Machine-learning estimates, not calculations

Calculations on a Pm-3m ScPd3(100)/P-6m2 WC(10-10) junction with ML-estimated r²SCAN+rVV10 yield a work of separation of 4.59 J/m².
With ML-estimated r²SCAN+rVV10, we obtain for a Fm-3m Cu(111)/Pnma Cd2GeAs4(100) junction (remark: this method failed a lab check: work of separation) a work of separation of 1.67 J/m².
With ML-estimated r²SCAN+rVV10, we obtain for a P63mc MoN(11-20)/I4/mmm Pa(110) junction a work of separation of 4.76 J/m².
Calculations on a Fd-3m LaRu2(111)/P63/mmc Nb2AlC(0001) junction with ML-estimated r²SCAN+rVV10 yield a work of separation of 3.29 J/m².
Calculations on a Pm-3m NbO(100)/F-43m CdS(110) junction with ML-estimated r²SCAN+rVV10 (remark: this method failed a lab check: work of separation) yield a work of separation of 1.99 J/m².
Calculations on a Pm-3m BaSnO3(110)/Pnma Sb2Se3(101) junction with ML-estimated r²SCAN+rVV10 yield a work of separation of 0.65 J/m².
With ML-estimated r²SCAN+rVV10, we obtain for an I4/mcm CuAl2(110)/P-6m2 LiPd(10-11) junction a work of separation of 2.67 J/m².
With ML-estimated r²SCAN+rVV10, we obtain for P42/n Nb3Si(100) on Pm-3m Po(100) a work of separation of 2.06 J/m².